Task: estimate the ML-r²SCAN+rVV10 result for AuTe2Cl in Cmcm.
Answer: reflection dip wavelength λ_dip 472 nm